crystal; symmetry; case; functional; solution energy relative to the elemental solute [eV]
Ru; P6_3/mmc, no. 194; dilute-limit V incorporation; ML-r²SCAN; -0.66
fcc Pd; -; dilute-limit Se incorporation; ML-r²SCAN; -0.06
Fe; Fm-3m, no. 225; dilute-limit Ba incorporation; ML-r²SCAN; 6.01